Properties predicted by machine learning:

Crystal; Space group; System; Method; Result
Ca5Rh2; C2/c, no. 15; (1 1 1) slab; ML-DFT-r2SCAN; r²SCAN adsorption energy of H2O -0.84 eV
Pt2CuAg; R3m, no. 160; (11-20) slab; ML-DFT-r2SCAN; DFT-r2SCAN adsorption energy of atomic hydrogen -0.63 eV